CsNdW$_{2}$O$_{8}$ (cesium neodymium tungsten oxide) (space group C2/m)
functional: ML-r2SCAN meta-GGA
remark: without LO-TO splitting
top optical phonon: 937 cm⁻¹

Mg$_{2}$SSe (space group P3m1), Se vacancy defect (v$_\text{Se}$)
functional: ML-DD-RSH-CAM
remark: further charges may be stable
transition level above valence band (0/-1): 4.61 eV

pentlandite-type Co$_{8}$PdS$_{8}$
functional: ML-r2SCAN meta-GGA
predicted band gap: 0.00 eV

amorphous S17Ga10As11Te62
functional: ML-r²SCAN+D3
remark: a learned potential made the glass
formation energy: -0.05 eV/atom

cubic Bi$_{4}$Si$_{3}$O$_{12}$(110)/cubic TiO$_{2}$(111) interface
functional: ML-r²SCAN+rVV10
remark: this method failed a lab check
work of separation: 0.84 J/m²

BaZr$_{4}$O$_{9}$ (barium zirconium oxide) (space group Pmmn)
functional: ML-r2SCAN meta-GGA
mean linear thermal expansion at 300 K: 8.0 ppm/K

Sr-Pd-Zn-Al compound SrPd$_{4}$Zn$_{2}$Al (space group R-3m), (01-18) face
functional: ML-RPBE
adsorption energy of S by RPBE: -1.67 eV

Mg$_{2}$SiCN$_{4}$ (space group Pmn2$_{1}$)
functional: ML-r2SCAN meta-GGA
mean lattice thermal conductivity with one isotope of each element at 300 K by the Boltzmann equation in r2SCAN: 33 W/(m K)

GaPSb (75% Sb)/InAlAs (87.5% In), coherently strained to (001)-oriented InP
functional: ML-HSE06 + SOC
remark: this method failed a lab check
hole barrier from the first layer into the second: 0.50 eV

Zn$_{2}$SiS$_{3}$O (space group P1), Au substituting for Zn (Au$_\text{Zn}$)
functional: ML-HSE06 hybrid DFT
remark: further charges may be stable
transition level above valence band (+1/0): 0.60 eV

Cs$_{2}$NaTaTe$_{4}$ (cesium sodium tantalum telluride) (space group P-1), (100) face, from the bulk band edges
functional: ML-r²SCAN+rVV10
ionization potential: 4.49 eV

cubic Al(110) deposited on orthorhombic Sb$_{2}$S$_{3}$(100)
functional: ML-r²SCAN+rVV10 with HSE06 band edges
remark: this method failed a lab check
electron barrier: 0.42 eV

FrRb4F5 (space group C2/m)
functional: ML-r2SCAN meta-GGA
hole mass: 5.7 m_e

TaMo$_{2}$Ir$_{2}$Os$_{2}$Pd$_{3}$Rh$_{2}$ (space group C2)
functional: ML-r²SCAN+rVV10
energy of formation: -0.22 eV per atom

RuSeS (space group Pmn2$_{1}$), Br substituting for Se (Br$_\text{Se}$)
functional: ML-r²SCAN+rVV10 with HSE06 band edges
remark: further charges may be stable
transition level above valence band (0/-1): 1.31 eV

amorphous Te78La22 oxide
functional: ML-r²SCAN+rVV10
remark: a learned potential made the glass
formation energy: -1.66 eV/atom